Surrogate-model predictions for real and hypothetical materials

Ta3V9Sn12Ge4S8 (R3m) by ML-r²SCAN+rVV10 => D(EF) with spin-orbit interaction 0.37 per eV per atom
UMnCu3Te3S3 (R-3c) by ML-r²SCAN+rVV10 => specific heat at constant volume at 298 K 0.27 kJ/(kg K)